Estimates, from a fitted model

Columns: ML-estimated Debye temperature [kelvins]; ML-estimated bulk modulus K [gigapascals]; ML-estimated mean atomic volume [Å³/atom]; ML-estimated fusion temperature [K]; ML-estimated rigidity [GPa]
In₃LuB₂ | 263 100 17.6 1369 42
DyAu2B2 | 267 150 14.7 1732 53
ReGaSr₂O₆ | 433 170 12.2 1892 64
Cu₄TlLi | 249 90 13.9 971 32
Sn₁.₇Pb₀.₃Pd | 193 90 22 902 28
Ru₂EuAs₂ | 245 58 18.8 1624 45
Ga₂Ge₅ | 310 61 21 573 39
Mn2CuSe4 | 221 65 20 1128 20
Al₃Eu | 345 60 21 1407 44
Cr₆Hg₆O | 223 100 17.1 1110 40
Bi₁.₄Sb₀.₆Rh₃SSe | 214 100 19.4 1236 39
Rh0.85Ru0.15B1.97 | 609 260 9.0 1788 130
LuCu5Ga2 | 310 120 14.1 1194 50
Pd₆Zr₂Te₅ | 189 72 21 1303 25
cubic Ir₂Eu [Fd3̄m] | 215 180 18.3 2115 66
NiEuSrS₄ | 264 62 21 1401 27
Ni₀.₈Pd₀.₂ | 399 180 11.8 1624 73
orthorhombic MnGeLu [Pnma] | 296 100 18.6 1753 59
Al0.74Ga0.26Mo3 [P63/mmc] | 493 230 15.2 2200 120
Rh₁.₀₂₆Pt₀.₀₅₄Ge | 336 170 14.8 1501 68
Hg₃K₂Te₄ | 118 21 34 855 9
MgV₂ | 391 110 16.1 1452 43
Fe₃Eu₂P₂O₂ | 330 80 15.1 1623 60
Ni₂InZr₂Sb | 361 120 18.9 1688 64